SnBa4Sb4 (P42/nmc) / ML-hybrid DFT (HSE06) / estimated band gap: 0.4 eV
YSbTe (Pnma) / ML-DFT (r2SCAN) / electronic permittivity by r2SCAN: 19
HgMg2BiNa7TeSe12 (P2), temperature: 300 / ML-DFT (r2SCAN) / mean lattice thermal conductivity with one isotope of each element at 300 K by the Boltzmann equation in r2SCAN: 0.6 W/(m K)
Sc5Si3 on Si(001), with segregated O / ML-DFT (r2SCAN) / interface energy: -0.4 J/m²
ordered ZnTe0.2S0.8 (100) surface (I-4m2), from the bulk band edges / ML-DFT (r2SCAN) / ionization energy: 5.5 eV
Mg3AgIn (Pm-3m), (100) surface / ML-DFT (r2SCAN) / work function: 3.8 eV
RhCu2Se4 (P2/m) / ML-DFT (r2SCAN) / plasma frequency: 2.8 eV
single-layer SnO in contact with TiS2 / ML-r²SCAN+rVV10 with HSE06 band edges (remark: this method failed a lab check) / electron barrier: 3.2 eV
YbS2 (Pa-3) / ML-DD-RSH-CAM / estimated band gap: 2.3 eV
GaMoGe (Fdd2) / ML-DFT (r2SCAN) / estimated band gap: 0.0 eV
MoO2F2 (P-1), (001) surface / ML-r²SCAN+rVV10 / surface energy: 0.2 J/m2
MgSO4 (Cmcm), Ni on Mg's site / ML-hybrid DFT (HSE06) (remark: further charges may be stable) / transition level above valence band (+1/0): 0.6 eV
Ag2As4O11 (C2/m), Ti_As / ML-r²SCAN with HSE06 band edges (remark: further charges may be stable) / transition level above valence band (+1/0): 0.3 eV
Hf4Mn3Cu8RuS17 (P21/c), (11-2) surface / ML-r²SCAN+rVV10 / ionization energy: 5.1 eV
InGeS3 (P-31m) / ML-r²SCAN and r²SCAN+rVV10 / static dielectric constant: 11
HfNSO7 (P21) / ML-r²SCAN+rVV10 / estimated band gap: 2.8 eV
Co2Mn3ZrSr2O14 (P-6m2) / ML-hybrid DFT (HSE06) / estimated band gap: 2.7 eV
Pt4Ir2Rh (R-3m) / ML-DFT (r2SCAN) / bulk modulus: 296 GPa
W19GaAcS39 (R-3), Sb_S / ML-r²SCAN+rVV10 with HSE06 band edges (remark: further charges may be stable) / transition level above valence band (0/-1): 0.3 eV
Sc3Hf3Ti2O16 (P-1) / ML-DFT (r2SCAN) (remark: without LO-TO splitting) / highest zone-center phonon frequency: 868 cm-1
Ag, Th as a dilute alloying solute / ML-DFT (r2SCAN) / heat of solution from its element: 0.5 eV
Rh6PtCoSc2 (Pmma) / ML-DFT (r2SCAN) / bulk modulus: 207 GPa
SnSc5P6 (C2/m) / ML-DFT (r2SCAN) / plasma frequency: 3.0 eV
NpCuNaTe3 (011) surface (Cmcm) / ML-RPBE / adsorption energy of H by RPBE: 0.5 eV